Estimates for ideal, clean interfaces

Calculations on Im-3m W(100) grown on I4/mmm Pa(101) with surrogate r2SCAN+rVV10 yield an interface separation energy of 5.6 J m-2.
Calculations on P4/nmm CuMnAs(001) grown on I-42d ZnSnP2(100) with surrogate r2SCAN+rVV10 (remark: this method failed a lab check: work of separation) yield an interface separation energy of 1.84 J m-2.
With surrogate r2SCAN+rVV10, we obtain for Pmn21 TaIrTe4(001) grown on R-3m MoB2(10-14) an interface separation energy of 0.87 J m-2.
With surrogate r2SCAN+rVV10, we obtain for P3121 IrGe4(0001) grown on C2/m Ni3Sn4(100) an interface separation energy of 2.63 J m-2.
Calculations on P-3m1 BaMg2Sb2(10-11) on Pnma Ca2Ge(100) with surrogate r2SCAN+rVV10 yield an interface separation energy of 0.95 J m-2.
Calculations on P-3m1 PdTe2(0001) grown on P63/mmc Mg(10-10) with surrogate r2SCAN+rVV10 yield an interface separation energy of 1.31 J m-2.
With surrogate r2SCAN+rVV10, we obtain for Pnma PrScO3(100) grown on R-3 CaSnO3(10-14) an interface separation energy of 2.18 J m-2.
With surrogate r2SCAN+rVV10, we obtain for R-3c Fe2O3(0001) grown on R-3m RbLuSe2(0001) an interface separation energy of 0.68 J m-2.
With surrogate r2SCAN+rVV10, we obtain for P-4m2 InGaAs2(100) [zincblende (110)] grown on I-42m Cu2CdSiTe4(001) an interface separation energy of 0.51 J m-2.
Calculations on Im-3m Nb(100) grown on P42/mnm Bi2MgO6(110) with surrogate r2SCAN+rVV10 (remark: this method failed a lab check: work of separation) yield an interface separation energy of 8.16 J m-2.
With surrogate r2SCAN+rVV10, we obtain for Pm-3n V3Sn(111) grown on I41/amd Sn(110) an interface separation energy of 2.78 J m-2.
Calculations on Fm-3m ThN(100) grown on Pm-3m SrHg(100) with surrogate r2SCAN+rVV10 yield an interface separation energy of 1.52 J m-2.
Calculations on Fm-3m HfN(100) grown on I-42m Zr3GeO8(001) with surrogate r2SCAN+rVV10 (remark: this method failed a lab check: work of separation) yield an interface separation energy of 2.57 J m-2.
With surrogate r2SCAN+rVV10, we obtain for P4/mmm MnPt(110) grown on I4/mmm TiAl3(101) an interface separation energy of 3.65 J m-2.
With surrogate r2SCAN+rVV10, we obtain for I4/mmm Ca4As2O(001) grown on P63/mmc BN(0001) an interface separation energy of 0.28 J m-2.
Calculations on P4/mmm NbIr(110) grown on Fm-3m Cu(111) with surrogate r2SCAN+rVV10 yield an interface separation energy of 3.88 J m-2.